# Predictions of a model fitted to DFT (not calculations)

| crystal | space group | case | theory | remark | result |
|---|---|---|---|---|---|
| Mo4GaTe4Se4(100) surface | F-43m, #216 | from the bulk band edges | ML-DFT-HSE06 | - | valence band maximum below the vacuum level 5.4 eV |
| KO(111)/Ca2Sn(100) heterojunction | - | - | ML-r2SCAN+rVV10 with HSE06 band edges | - | valence-band edge of KO above that of Ca2Sn -3.4 eV |
| Y2Te2Se | R-3m, #166 | - | ML-DFT-HSE06 | - | predicted band gap Eg 1.4 eV |
| Mg3V2Si2Ag18Ge3I12 | P4mm, #99 | - | ML-DFT-r2SCAN | - | predicted band gap Eg 0.0 eV |
| amorphous Co0.8Nb0.2O1.7/4H-SiC heterojunction | - | - | ML-r2SCAN with hybrid band edges | a learned potential made the glass; this method failed a lab check | conduction-band edge of Co0.8Nb0.2O1.7 above that of 4H-SiC 0.0 eV |
| Pb2GeO6(100) surface | Pnnm, #58 | - | ML-DFT-r2SCAN | - | surface energy γ 0.9 J/m^2 |
| Co | P6_3/mmc, #194 | dilute-limit Cu incorporation | ML-DFT-r2SCAN | - | dissolution energy from the elemental solute 0.4 eV |
| a-Si0.66Te0.19B0.15O0.826N0.733 | - | - | ML-r2SCAN+rVV10 | a learned potential made the glass | ΔEf -1.7 eV atom⁻¹ |
| Zn(0001) on LaAlO3(11−20) (rhombohedral perovskite structure) | - | - | ML-r2SCAN+rVV10 with HSE06 band edges | - | n-type SBH 1.3 eV |
| a-Si6Ge7Se76Te11 | - | - | ML-r2SCAN with HSE06's shift | a learned potential made the glass; this method failed a lab check | predicted Tauc band gap 1.3 eV |
| NbHf2(111) surface | I4/mcm, #140 | - | ML-DFT-r2SCAN | - | work function φ 3.6 eV |
| InSbO3 | P2_1/c, #14 | - | ML-r2SCAN+U and r2SCAN+U+rVV10 | - | static dielectric constant ε0 12 |
| Al3NaCs3 | C2/m, #12 | neutral Na vacancy, Na-rich | ML-DFT-r2SCAN | - | E_form 0.6 eV |
| BaMgSi | Pnma | Ba vacancy, in the growth that favours it most | ML-r2SCAN with HSE06 band edges | further charges may be stable | formation energy (EF = Eg/2) 1.7 eV |
| Nb3Si2(100)/InBr(010) interface | - | - | ML-r2SCAN+rVV10 | this method failed a lab check | separation work 1.5 J/m^2 |
| ZnIn2Nd2 | Immm, #71 | - | ML-DFT-r2SCAN | 4f levels left out | predicted band gap Eg 0.0 eV |
| Bi4Mn3Mg3Y2O18 | P-1, #2 | - | ML-r2SCAN+U+rVV10 | - | conduction-band effective mass 1.4 m_0 |
| CoSr2Ge2O7(001) surface | P-42_1m, #113 | - | ML-DFT-r2SCAN | - | surface energy γ 1.0 J/m^2 |
| InxGa1−xN (x = 0.125)/MgxZn1−xO (x = 0.3125) heterojunction grown on GaN(0001) | - | - | ML-HSE06 + spin-orbit coupling | this method failed a lab check | valence-band edge of In0.125Ga0.875N above that of Mg0.3125Zn0.6875O 0.3 eV |
| SnCl4(114) surface | I4_1/amd, #141 | from the bulk band edges | ML-DFT-HSE06 | - | valence band maximum below the vacuum level 9.0 eV |
| Sr3Ho2Ge2Mo2O5 | C2/m | - | ML-DFT-r2SCAN | - | bare plasma frequency ωpl 1.9 eV |
| Tl3FrBr4 | Cmmm, #65 | - | ML-r2SCAN+rVV10 | - | hole mass 0.6 m_0 |
| SrGeSe3 | P-42m, #111 | for T = 300 K | ML-DFT-r2SCAN | - | phonon thermal conductivity of the isotopically pure crystal 0.8 W/(m·K) |
| rhombohedral GeTe(11-20)/AgLaOS(102) heterojunction | - | - | ML-r2SCAN+rVV10 with HSE06 band edges | - | valence-band edge of GeTe above that of AgLaOS 1.2 eV |